Machine-learning estimates, not calculations

α-GaN, Co<sub>i</sub>–C<sub>Ga</sub> complex / ML-estimated DFT-HSE06 (remark: shallow levels aren't counted) / transition level above valence band (+3/+2) 1.01 eV